Predictions of a model fitted to DFT for possibly hypothetical materials (not calculations):

| Formula | Symmetry | Case | Method | Remark | VBM depth below vacuum [eV] |
|---|---|---|---|---|---|
| AlGaAg2Te4 | R3 | (10-14) surface | ML-r2SCAN | - | 5.37 |
| (10-1) K2PtC4N4 surface | P2_1/c | - | ML-r2SCAN+rVV10 | - | 6.50 |
| Cu6WSiS8 | P63mc | (10-13) surface | ML-r2SCAN+D4 | - | 5.11 |
| ZrSnGeO6 | Pca21 | (010) surface | ML-r2SCAN+U | - | 7.86 |
| (116) Ra2PdO4 surface | I-42d | - | ML-r2SCAN | - | 3.52 |
| (001) Pt4Zn5Mg3Se16 surface | P2 | - | ML-r2SCAN | - | 5.65 |
| (100) GaCsS2 surface | C2/c | - | ML-r2SCAN+rVV10 | - | 5.08 |
| (010) ErNO4 surface | P2/c | - | ML-r2SCAN | 4f levels left out | 8.00 |